Properties predicted by machine learning for possibly hypothetical materials (not simulated directly).

crystal  space group  case  method  remark  result
MgNiPt2  P4/mmm  -  ML-DFT-r2SCAN  -  plasma frequency ω_p 5.9 eV
Cu3NiBr2O9  Cmcm  -  ML-r2SCAN+U  -  effective mass of a hole (m*_h) 4 mₑ
Cs4Se4Sn  P4_2/nmc  (110) surface plane  ML-DFT-r2SCAN  -  ionization potential (IP) 3.9 eV
PdTe2–monolayer α-In2Se3 (tetrahedral In down) interface  -  -  ML-r2SCAN+rVV10  -  unrelaxed interfacial cleavage energy 0.3 J m⁻²
Al4C2MoN2Ti5  P1  -  ML-DFT-r2SCAN  -  enthalpy of formation -1.0 eV per atom
Co4Si5  P21/m  -  ML-DFT-r2SCAN  -  shear elastic modulus 114 GPa
K (110) deposited on V-ended VB2 (0001) (aluminium diboride structure)  -  -  ML-r2SCAN+rVV10  this method failed a lab check  ideal work of separation 1.2 J m⁻²
WB2 on a GaN (10-10) substrate  -  -  ML-r2SCAN with HSE06 band edges  this method failed a lab check  n-SBH 0.6 eV
At2CLu2  P-3m1  carbon–lutetium anti-site defect pair, charge: 0  ML-DFT-r2SCAN  -  site-exchange energy for two neighboring atoms 7.8 eV
AgHf7Rh2Sn44Y7  P3m1  -  ML-DFT-r2SCAN  -  K_0 69 GPa
Sb2Te (0001)/CaMg2Bi2 (0001) Schottky contact  -  -  ML-r2SCAN+rVV10 with HSE06 band edges  this method failed a lab check  n-SBH 1.1 eV
As2Au2KRb3  Pm  V_As^0 center, As-rich  ML-r2SCAN+rVV10  -  formation energy 2.7 eV
Cs2K3Cr6In4As10S20  P1  -  ML-DFT-r2SCAN  -  plasma frequency ω_p 0.5 eV
amorphous Ge-Te-Sn-B (38 at.% Te, 13 at.% Sn and 7 at.% B, balance Ge)  -  -  ML-r2SCAN+rVV10  a learned potential made the glass  E 38 GPa
amorphous barium lead silicon oxide (Ba0.69Pb0.17Si0.14O1.14)  -  -  ML-DFT-r2SCAN  a learned potential made the glass  static relative permittivity ε_r 16
P5Ta2V  Cmcm  -  ML-DFT-HSE06  -  predicted E_gap 0.0 eV